{"formula": "Pd7Ti3", "sg": "P4/mmm, #123", "case": "(100)-oriented surface", "xc": "ML-r2SCAN", "workfunction [eV]": 4.38}
{"formula": "CuPt2", "sg": "R-3", "case": "(0001) surface", "xc": "ML-r2SCAN", "workfunction [eV]": 5.60}